Machine-learning estimates, not calculations

monoclinic HfO2 in P21/c, tin in place of one hafnium atom beside a sodium atom occupying a hafnium site; surrogate HSE06; binding energy (positive if they attract) (Fermi level at the host's own trapped hole's level) 0.11 eV